Machine-learning estimates, not calculations

ML-predicted r2SCAN+rVV10 gives AlP(110)/BaF2(110) an interfacial work of separation of 0.85 J/m^2. ML-predicted r2SCAN+rVV10 predicts that β-W(100)/NiSi3P4(102) (remark: this method failed a lab check: work of separation) has an interfacial work of separation of 3.78 J/m^2. ML-predicted r2SCAN+rVV10 gives ScGe2(010)/YB12(100) an interfacial work of separation of 3.24 J/m^2. ML-predicted r2SCAN+rVV10 gives TaRu(101)/cubic TaN(100) an interfacial work of separation of 4.07 J/m^2. ML-predicted r2SCAN+rVV10 gives TaAs2(10-1)/V3Ge(111) an interfacial work of separation of 3.18 J/m^2. ML-predicted r2SCAN+rVV10 predicts that Y2C3(100)/Bi2OS2(001) (remark: this method failed a lab check: work of separation) has an interfacial work of separation of 1.93 J/m^2. ML-predicted r2SCAN+rVV10 predicts that WC(10-11)/CdTe(110) (remark: this method failed a lab check: work of separation) has an interfacial work of separation of 1.51 J/m^2. ML-predicted r2SCAN+rVV10 predicts that Ta(111)/Cs2GeF6(111) (remark: this method failed a lab check: work of separation) has an interfacial work of separation of 0.84 J/m^2. ML-predicted r2SCAN+rVV10 predicts that I4/m Ti4O5(001) on I41md NbAs(001) has an interfacial work of separation of 3.15 J/m^2. ML-predicted r2SCAN+rVV10 gives Pm-3m PdCu3(111) on Pn-3m SiC2N4(111) (remark: this method failed a lab check: work of separation) an interfacial work of separation of 1.34 J/m^2. ML-predicted r2SCAN+rVV10 gives Fm-3m YN(100) on P42/mnm TiO2(100) an interfacial work of separation of 0.84 J/m^2. ML-predicted r2SCAN+rVV10 predicts that P21/m HfS3(001) on C2/c SnNb2O6(100) has an interfacial work of separation of 0.2 J/m^2. ML-predicted r2SCAN+rVV10 gives C2/c BiO2(100) on Pnma BeAl2O4(101) an interfacial work of separation of 1.14 J/m^2. ML-predicted r2SCAN+rVV10 gives RuAl(110) bonded to quartz-type GeO2(0001) (remark: this method failed a lab check: a work of adhesion's change between two substrates) an interfacial work of separation of 0.56 J/m^2. ML-predicted r2SCAN+rVV10 predicts that Tc(10-11)/Si2N2O(100) (remark: this method failed a lab check: work of separation) has an interfacial work of separation of 3.06 J/m^2. ML-predicted r2SCAN+rVV10 gives Zr2Si(211)/SrSn(010) an interfacial work of separation of 1.3 J/m^2.